Estimates for ideal, clean interfaces

{"formula": "ZrTe3(001) grown on TiB(001)", "xc": "surrogate r2SCAN+rVV10", "ideal work of separation (W_sep) [J m⁻²]": 1.81}
{"formula": "Y2C(0001) grown on Sc2C(0001)", "xc": "surrogate r2SCAN+rVV10", "ideal work of separation (W_sep) [J m⁻²]": 1.98}
{"formula": "MoP(0001) grown on Ni3Si(110)", "xc": "surrogate r2SCAN+rVV10", "ideal work of separation (W_sep) [J m⁻²]": 4.75}
{"formula": "TaC(100) grown on AgInO2(01-12)", "xc": "surrogate r2SCAN+rVV10", "remark": "this method failed a lab check: work of separation", "ideal work of separation (W_sep) [J m⁻²]": 2.14}